| Formula | Space group | Case | Method | Remark | Result |
|---|---|---|---|---|---|
| Ti₂MnS₅ | C2/c, #15 | - | ML-r2SCAN, with HSE06's ε∞ | - | total (electronic + ionic) dielectric constant 49.1 |
| Hf | P63/mmc | dilute Cr solute | ML-r2SCAN | - | solution enthalpy referenced to the pure solute element 0.82 eV |
| Au impurity in Ta at T = 500 K | - | - | ML-r2SCAN | - | grain-boundary segregation free energy ΔG_seg -0.56 eV |
| Al₃YTe₆ | Pm, #6 | - | ML-r2SCAN | - | shear modulus 12.2 GPa |
| Dy₂SrCsSbO₇ | I4/m, #87 | oxygen vacancy (V_O) diffusion, ion charge: -2, path: the easiest | ML-HSE06 on a learned potential's paths | - | migration energy barrier 0.70 eV |
| Ba₄SrC₄N₈F₂ | P1̄, #2 | - | ML-HSE06 | - | estimated bandgap 4.81 eV |
| amorphous silicon aluminum boron lanthanum oxynitride (Al/(Si+Al+B+La) = 0.17, B/(Si+Al+B+La) = 0.13, La/(Si+Al+B+La) = 0.08, N/(N+O) = 0.15) | - | - | ML-r2SCAN | a learned potential made the glass | static relative permittivity 6.50 |
| CrCa₇Sb₂P₃ | P2₁, #4 | - | ML-r2SCAN | - | bulk modulus 45.3 GPa |